crystal & symmetry & functional & electron effective mass m* [m_e] \\
\hline
AgGeBO4 & I-4 & ML-DFT (r2SCAN) & 0.45 \\
rhombohedral YGaF6 & R-3 & ML-DFT (r2SCAN) & 0.62 \\
tetragonal Hf3Al7Tl6AuF42 & I4/m & ML-DFT (r2SCAN) & 13.0 \\
monoclinic CsUO2(BO3) & P21/c & ML-DFT (r2SCAN) & 33 \\
C2H6N6O2 & Cc & ML-r2SCAN+rVV10 & 7.2 \\
tetragonal Li6CuF8 & I4/mmm & ML-DFT (r2SCAN) & 12.0 \\
monoclinic CaTlGaSnO6 & C2/c & ML-DFT (r2SCAN) & 0.31 \\
triclinic SrAg2SnSe3S & P1 & ML-r2SCAN+rVV10 & 0.259 \\
cubic Na6MgBr6Cl2 & Fm-3m & ML-r2SCAN+U+rVV10 & 0.35 \\
tetragonal NaGdCr2O8 & I-4m2 & ML-DFT (r2SCAN) & 1.27 \\
orthorhombic Rb2LiGeBr5 & Cmc21 & ML-r2SCAN+rVV10 & 0.73 \\
Fr2KScBr6 & Fm-3m & ML-r2SCAN+rVV10 & 5.0 \\
monoclinic RbGaMoO4 & P21/m & ML-r2SCAN+rVV10 & 6.3 \\
monoclinic ordered Ba1.5Sr1.5Tb4O9 & P21 & ML-DFT (r2SCAN) & 0.89 \\
orthorhombic Sc2Se2S & Immm & ML-r2SCAN+rVV10 & 0.49 \\
MgCu4SO6 & P6/mmm & ML-DFT (r2SCAN) & 0.81 \\